# Properties predicted by machine learning for materials that may not exist (not first-principles results)

When CaMn₂CoIr₂Ru₂ (F-43m, #216) is calculated with ML-r2SCAN, the enthalpy of formation is -0.1 eV atom⁻¹.

When Li₂Fe₂Co₂Au₃O₁₂ (R-3m, #166) is calculated with ML-r²SCAN+U, the enthalpy of formation is -1.1 eV atom⁻¹.

When Ti₄Zn₉Ni₆Ge₃ (Cmmm, #65) is calculated with ML-r2SCAN, the enthalpy of formation is -0.3 eV atom⁻¹.

When NiPd₅In₂ (I4mm, #107) is calculated with ML-r2SCAN, the enthalpy of formation is -0.4 eV atom⁻¹.